| crystal | space group | system | method | remark | result |
|---|---|---|---|---|---|
| Pd13Se2 | P-1, no. 2 | (001) slab | ML-r²SCAN | - | adsorption energy of O by r2SCAN 1.42 eV |
| Pna21 CdP2(100) on F-43m AlSb(110) | - | - | ML-r²SCAN+rVV10 | this method failed a lab check | work of separation 0.62 J/m² |
| CaGa2O4 | Pna21 | Fe on Ca's site | ML-HSE | further charges may be stable | transition level above valence band (+1/0) 2.69 eV |
| IrVI5 | C2/c, no. 15 | - | ML-r²SCAN+U | without LO-TO splitting | highest zone-center phonon 229 cm-1 |
| NbNi3/Ge(100) metal-semiconductor junction | - | - | ML-r²SCAN | - | interface energy 0.76 J/m² |
| Ta4Co2PdS12 homobilayer | - | - | ML-r²SCAN+rVV10 | this method failed a lab check | work of separation 0.337 J/m² |
| Zr2In2N | R-3m, no. 166 | (0001) slab | ML-r²SCAN+rVV10 | - | work function 4.12 eV |
| BaCd3O4 | R-3c, no. 167 | - | ML-PBE0 | - | predicted band gap 2.41 eV |
| RaZrO3 | Pm-3m, no. 221 | - | ML-r²SCAN | - | static dielectric constant 51.0 |
| Al4As3PO16 | P-1, no. 2 | - | ML-r²SCAN | - | predicted band gap 4.49 eV |
| RbCs2BiSe3 | P2_13, no. 198 | - | ML-r²SCAN+rVV10 | - | hole mass 11.6 m_e |
| NaAlO2 (sodium aluminate) | Pbca, no. 61 | - | ML-r²SCAN | - | mean lattice thermal conductivity with one isotope of each element at 300 K by the Boltzmann equation in r2SCAN 3.3 W/(m K) |
| TiNb4SnO14 | P-6 | - | ML-HSE | - | predicted band gap 3.97 eV |
| Na5GeO4 | I222, no. 23 | - | ML-r²SCAN | - | formation energy -1.61 eV/atom |
| Ag2CdSnS4 | I-42m | - | ML-r²SCAN | - | shear modulus 13.8 GPa |
| BaAu2GeS4 | Pban, no. 50 | - | ML-r²SCAN | - | hole mass 0.66 m_e |